# Learned estimates of DFT results for materials that may not exist (not first-principles results)

According to ML-r²SCAN+rVV10, NaK2BP2 (Pca21) has an estimated band gap of 2.17 eV.

At the ML-DFT (r2SCAN) level, a-Al34As11Te55 (remark: a learned potential made the glass) shows a static dielectric constant of 13.4.

At the ML model of the study of adsorption in HSE06+D4 (starting from r²SCAN's structures) level, the AlFe3(110) surface (Fm-3m) shows an adsorption energy of OH by HSE06+D4 of -1.01 eV.

According to ML-DFT (r2SCAN), the CrGe4MoN4(001) surface (Amm2) has a surface energy of 0.94 J/m2.

According to ML-DFT (r2SCAN), the Sc2SiBS(21-30) surface (P63/mmc) has a work function of 3.69 eV.

At the ML-DFT (r2SCAN) level, an isolated Ta solute atom in alpha-Cr shows a heat of solution from its element of 0.64 eV.

According to ML-DFT (r2SCAN), the Al4AgSr(010) surface (Cmcm) has a surface energy of 0.89 J/m2.

According to ML-GW (G0W0 from r²SCAN), Ca2Sc3Al3Sn2O12F2 (P-1) has an estimated band gap of 4.95 eV.

According to ML-DFT (r2SCAN), the Nd4Si4O5N6(001) surface (Pc) (remark: 4f levels left out) has an ionization energy of 4.81 eV.

According to an ML model of a dielectric-dependent hybrid+SOC, the β-Al1.5In0.25Ga0.25O3/β-Al0.5In0.25Ga1.25O3 heterojunction, (−201) orientation, at the in-plane lattice constant of β-Al0.75Ga1.25O3 (remark: this method failed a lab check) has a hole barrier from the first layer into the second of -0.34 eV.

At the ML-DFT (r2SCAN) level, the WB(130) surface (Cmcm) shows a work function of 4.77 eV.

According to ML-r²SCAN+rVV10 with HSE06 band edges, ThO2(110) (Fm-3m)/Cu2CdSiTe4(110) (I-42m) has a valence offset (film less substrate) of -2.41 eV.

According to ML-r²SCAN and r²SCAN+rVV10, BiScTe3 (Pm) has a static dielectric constant of 30.5.

At the ML-DFT-LDA level, Mg14Sb21Se3S2 (Pmm2) shows a shear modulus of 14.5 GPa.

At the ML-DFT (r2SCAN) level, the PdZr4P(001) surface (P4/mcc) shows a work function of 4.09 eV.

At the ML-DFT (r2SCAN) level, OsRuSi3 (Pbcn) shows a formation energy of -0.54 eV/atom.

According to ML-DFT (r2SCAN), double perovskite OsInCa2O6 (temperature: 300 K) has an isotopically pure lattice thermal conductivity of 5.4 W/(m K).

According to ML-PBEsol+U, Ru7Sr2N18 (P-1) (remark: without LO-TO splitting) has a highest zone-center phonon frequency of 1413 cm-1.

At the ML-RPBE level, the SnZn2AuSr(010) surface (Imm2) shows an adsorption energy of HCOO by RPBE of -2.11 eV.

According to ML-hybrid DFT (HSE06), ZrAgSr2 (Fm-3m) has an estimated band gap of 0.00 eV.

According to ML-RPBE, the RhTiZrHf(010) surface (Imm2) has an adsorption energy of S by RPBE of -3.38 eV.

According to ML-r²SCAN+rVV10 with HSE06 band edges, Ag on the Nb site (Ag_Nb) in NbAgK2S4 (Fddd) (remark: further charges may be stable) has a transition level above valence band (+1/0) of 0.50 eV.

According to ML-DFT (r2SCAN), a-Ge0.6Al0.32Sc0.08O1.8 (remark: a learned potential made the glass) has a formation energy of -2.51 eV/atom.

At the ML-hybrid DFT (HSE06) level, Y2GaSe (P4/nmm) shows an estimated band gap of 0.00 eV.

According to ML-r²SCAN with HSE06 band edges, P on the Si site (P_Si) in wurtz-stannite HgCu2SiSe4 (in the growth limit that most favours this defect) (remark: further charges may be stable) has a formation energy with Fermi level in mid gap of 1.07 eV.

At the ML-r²SCAN+U level, ZnGe2VO6 (P21/c) shows a bulk modulus of 120 GPa.

At the ML-r²SCAN with HSE06's shift level, a-Ta0.5Ti0.26Nb0.24O2.37 (remark: a learned potential made the glass; this method failed a lab check) shows an estimated Tauc gap of 4.26 eV.

According to ML-r²SCAN+rVV10 with HSE06 band edges, a VRh3(110) (Pm-3m) contact on CdCl2(0001) (R-3m) (remark: this method failed a lab check) has an electron barrier of 0.41 eV.

According to ML-r²SCAN+rVV10 with HSE06 band edges, an YSi2(10-10) (P6/mmm) contact on CuAlS2(110) (I-42d) (remark: this method failed a lab check) has an electron barrier of 1.74 eV.

According to ML-r²SCAN+rVV10, the NiAl(110)/α-In2Se3 monolayer (tetrahedral In down) junction has a unrelaxed work of separation of 0.34 J/m².

According to ML-r²SCAN+rVV10, the Ta2AgTe4 homobilayer (remark: this method failed a lab check) has a work of separation of 0.422 J/m².

According to ML-r²SCAN+U, W2La2O7 (I41/a) (remark: without LO-TO splitting) has a highest zone-center phonon frequency of 705 cm-1.